Within ML-r2SCAN+rVV10, TiN(001) bonded to LiGaO2(100) (remark: this method failed a lab check) is found to have an ideal work of separation (W_sep) of 1.96 J/m2.